| compound | symmetry | functional | reflectance at 650 nm [%] |
|---|---|---|---|
| Fe3W5 | No. 10 | ML-DFT-r2SCAN | 59 |
| Ta2Ni5Pt3Au8 | P-31m | ML-DFT-r2SCAN | 61 |
| ScNi2Al | No. 63 | ML-DFT-r2SCAN | 57 |
| K2Ni2Zn | No. 71 | ML-DFT-r2SCAN | 48 |
| CaPd2ZnAl | No. 119 | ML-DFT-r2SCAN | 78 |
| Cu2MgAlTe4 | No. 121 | ML-r2SCAN+rVV10 | 12 |
| rock-salt protactinium carbide | - | ML-DFT-r2SCAN | 37 |
| Ta5Ga | No. 65 | ML-DFT-r2SCAN | 60 |
| Al3Ni12Si | P4/mmm | ML-DFT-r2SCAN | 68 |
| Ca9TiMn2Ni9 | P21212 | ML-DFT-r2SCAN | 54 |
| MnMg2Bi2O7 | No. 139 | ML-DFT-r2SCAN | 18 |
| Er2CoGe2 | No. 12 | ML-DFT-r2SCAN | 47 |
| ScMo6S8 | No. 148 | ML-DFT-r2SCAN | 45 |
| CoPd2 | No. 123 | ML-DFT-r2SCAN | 70 |
| Hf6Ni7Cu16 | No. 225 | ML-DFT-r2SCAN | 62 |
| Pd5Ni2Au5 | No. 12 | ML-DFT-r2SCAN | 66 |
| Sr2NbO2 | I4/mmm | ML-DFT-r2SCAN | 38 |
| Hf2TiCu4Sn4 | No. 36 | ML-DFT-r2SCAN | 55 |
| Mg2In9Ga | No. 123 | ML-DFT-r2SCAN | 91 |
| Hf4CN3 | P63mc | ML-DFT-r2SCAN | 68 |
| Nb3Ga3Co8Pt24 | No. 218 | ML-DFT-r2SCAN | 62 |
| Y8Sn21Pt24Rh3 | P63/m | ML-r2SCAN+rVV10 | 53 |
| SrCoP | No. 129 | ML-r2SCAN+rVV10 | 48 |
| Co2CuSn2Se2S2 | No. 10 | ML-DFT-r2SCAN | 46 |
| SrHfBi | No. 139 | ML-r2SCAN+rVV10 | 34 |
| Hf6Ti3Te5 | No. 187 | ML-DFT-r2SCAN | 51 |
| YTh31 | No. 139 | ML-DFT-r2SCAN | 74 |
| Eu2Sc5CuSi3Au2 | No. 6 | ML-DFT-r2SCAN | 48 |
| LaRh2SnGe | No. 12 | ML-DFT-r2SCAN | 49 |
| SrAu2GaGe | No. 129 | ML-DFT-r2SCAN | 60 |
| BaFe4GeAs15 | No. 146 | ML-DFT-r2SCAN | 49 |
| Y21Hf3Al21Cu4Sn18N7 | I4/mmm | ML-DFT-r2SCAN | 53 |